README: all listed values are machine-learned estimates of what the stated method would give and should not be cited as calculations or measurements. Some random noise has been added.

System: the defect formed when a vacant Mo site captures an extra Ru atom on the monolayer in monolayer MoTe2; functional: estimated HSE06; pair binding energy (neutral charge states, negative if unbound): 3.8 eV.
With the estimated r2SCAN functional, the relaxed work of adhesion for the Sr(111)/CuAl2-type W2B(101) stack with 11.5 atoms of Cl per square nanometre between the layers (remark: not checked against measurements) works out to 0.8 J/m².
Question: For Pt(001) bonded to tetragonal zirconia-type ZrO2(001) with 1.5 O atoms per square nanometre in between (remark: this method failed a lab check: a work of adhesion's change between two substrates), what is the relaxed separation work (lower of the values for leaving the impurity on the film or on the substrate) in estimated r2SCAN+rVV10? Answer: 1.43 J/m2.
In this work, the interfacial segregation energy (energy at the preferred interface site, taking the semiconductor interior as zero) for the Sb-on-Si substitution at the SiGe(001) face beneath a layer of Pt (fcc) (remark: an idealized interface) at the estimated r2SCAN level is about -1.2 eV.
